Approximate values: calculated results with some random noise added.

The entry for GaAs0.9375P0.0625/In0.1875Al0.8125As on GaAs(001) records the approximate HSE06 + spin-orbit coupling valence band lineup (GaAs₀.₉₃₇₅P₀.₀₆₂₅ measured from In₀.₁₈₇₅Al₀.₈₁₂₅As) as about 0.46 eV.
Property: valence band lineup (Al₀.₁₂₅Ga₀.₈₇₅P measured from GaP); system: Al0.125Ga0.875P/GaP on GaP(001); approximate HSE06 + spin-orbit coupling value: about -0.09 eV.
The short answer is that the approximate HSE06 + spin-orbit coupling valence band lineup (Al₀.₇₅Ga₀.₂₅As₀.₈₁₂₅P₀.₁₈₇₅ measured from Al₀.₆₈₇₅Ga₀.₃₁₂₅As) for an Al₀.₇₅Ga₀.₂₅As₀.₈₁₂₅P₀.₁₈₇₅/Ga₀.₃₁₂₅Al₀.₆₈₇₅As heterostructure (substrate: GaAs(001)) is about -0.02 eV.
This section concerns an In₀.₅₆₂₅Ga₀.₄₃₇₅As₀.₅₆₂₅Sb₀.₄₃₇₅/InSb₀.₀₆₂₅As₀.₉₃₇₅ heterostructure (substrate: GaSb(001)), whose valence band lineup (In₀.₅₆₂₅Ga₀.₄₃₇₅As₀.₅₆₂₅Sb₀.₄₃₇₅ measured from InAs₀.₉₃₇₅Sb₀.₀₆₂₅) in approximate HSE06 + spin-orbit coupling is about 0.4 eV.
In the approximate dielectric-dependent hybrid + spin-orbit coupling description of Sr0.5Pb0.5SnO3/CaZrO3 on Sr0.5Pb0.5SnO3(001), the valence band lineup (Sr₀.₅Pb₀.₅SnO₃ measured from CaZrO₃) is 0.7 eV.
The short answer is that the approximate dielectric-dependent hybrid + spin-orbit coupling valence band lineup (β-Al₀.₇₅Ga₁.₂₅O₃ measured from β-Al₀.₅Ga₁.₅O₃) for a β-Ga₁.₂₅Al₀.₇₅O₃/β-Ga₁.₅Al₀.₅O₃ heterostructure (substrate: β-Al₁.₅Ga₀.₅O₃(2̄01)) (remark: this method failed a lab check: barrier for holes) is -0.12 eV.
The value we adopt for the approximate HSE06 + spin-orbit coupling valence band lineup (In₀.₆₂₅Ga₀.₃₇₅As₀.₅₆₂₅Sb₀.₄₃₇₅ measured from AlSb) of an In₀.₆₂₅Ga₀.₃₇₅As₀.₅₆₂₅Sb₀.₄₃₇₅/AlSb heterostructure (substrate: GaSb(001)) is -0.04 eV.
